A fitted model's guesses for materials that may not exist (not first-principles results).

CuGaSnSe4(100) slab (No. 82)
functional: ML-r2SCAN meta-GGA
ionization potential (IP): 5.60 eV

SrMgW3O8 (No. 186)
functional: ML-r2SCAN+U
CBM effective mass: 6.8 m_0

Zr30Li5As18O(0001) slab (No. 162)
functional: ML-r2SCAN meta-GGA
specific surface energy: 1.32 J m⁻²

KNa2AgBr4 (No. 9)
functional: ML-r2SCAN+rVV10
hole mass: 2.51 m_0

GaVO4 (C2/m)
functional: ML-r2SCAN, quasi-harmonic to first order
mean linear thermal expansion coefficient at 300 K from r2SCAN: 7.4 ×10⁻⁶ K⁻¹

amorphous silicon tantalum boron oxide (Si0.45Ta0.44B0.11O2.165)
functional: ML-r2SCAN with HSE06's shift
remark: a learned potential made the glass; this method failed a lab check
predicted Tauc gap energy E_T: 5.10 eV

YAg2Sn2 (No. 139)
functional: ML-r2SCAN meta-GGA
modulus of rigidity: 21.3 GPa

Ca2Be2Al2O7 (No. 166)
functional: ML-r2SCAN+rVV10
remark: without LO-TO splitting
top zone-centre optical mode: 1052 1/cm

Al0.1875Ga0.8125As/In0.25Ga0.75As0.25P0.75 on GaAs(001)
functional: ML-HSE06 + spin-orbit coupling
remark: this method failed a lab check
VBO (Al0.1875Ga0.8125As − In0.25Ga0.75As0.25P0.75): 0.18 eV

Al(001) on BaSO4(100) (baryte structure)
functional: ML-r2SCAN+rVV10
remark: this method failed a lab check
ideal work of separation: 0.41 J m⁻²

InGaP2(110) covered by Ca2In
functional: ML-r2SCAN meta-GGA
interface energy: -0.86 J m⁻²

Y3Nb2Al9 (No. 71)
functional: ML-r2SCAN meta-GGA
predicted bandgap energy: 0.00 eV